| crystal | symmetry | theory | result |
|---|---|---|---|
| Sr4GaIr2O10 | Cmc21 | ML-r2SCAN meta-GGA | estimated least direct gap slope with log volume 0.45 eV |
| ZrBa2SeS3 | Immm | ML-r2SCAN+rVV10 shifted to the HSE06 gap | refractive index at 589 nm 2.96 |